Note: every value here is a machine-learned estimate of the named method's result; none was calculated or measured. Some random noise has been added.

This section concerns a single Mo interstitial where Y3Si5 meets germanium(111) (remark: an idealized interface), whose interface segregation energy (lowest-energy interface site minus semiconductor bulk site) in ML-DFT-r2SCAN is -2.70 eV.
In this work, the interfacial segregation energy for a single Zr interstitial where thallium meets silicon(001) (remark: an idealized interface) at the ML-DFT-r2SCAN level is about -1.24 eV.
For a system consisting of the sodium(110)/TiO2-terminated strontium titanate (001) (cubic perovskite type) interface with 1.67 ML of Mn (remark: this method failed a lab check: a work of adhesion's change between two substrates), the ML-r2SCAN+rVV10 separation energy per unit area (after relaxation, impurity kept on the side that minimizes the energy) is about 1.5 J/m².
The ML-DFT-HSE06 prediction for the total binding energy (energy released on assembling the neutral cluster from isolated neutral defects) of the dopant-decorated vacancy AlBi3V in diamond-cubic Ge (Fd-3m, cubic) is about 4.9 eV.
The ML-r2SCAN+rVV10 result for the relaxed work of adhesion of an interface holding 2.0e14 atoms/cm² of Mn between indium(101) and titanium nitride (110) (rock salt type) (remark: this method has passed no lab check, and failed one on pairs that react) is about 2.1 J/m².
Q: What is the ML-DFT-r2SCAN relaxed interfacial work of separation for the interface between tantalum(110) and hafnium oxide (-111) (baddeleyite structure) containing C at 3/4 monolayer coverage (remark: not checked against measurements)? A: 0.9 J/m².
The ML-DFT-HSE06 E_bind (neutral defects, positive if bound) for interstitial S next to interstitial Zr in wurtzite BeO (P63mc) is 6.1 eV.
For the binding energy of the complex (neutral pair from neutral constituents, energy cost of separating the pair) for Ge on Hf's site next to La on Hf's site in HfSiO4 (I41/amd), the ML-DFT-HSE06 value is about 0.8 eV.
Estimated segregation energy (minimum dopant energy over interface sites minus its energy within the semiconductor) for a single Se atom replacing Si in the interfacial region of cobalt monosilicide (FeSi type)/SiGe(001) (remark: an idealized interface) (ML-DFT-r2SCAN): -1.8 eV.
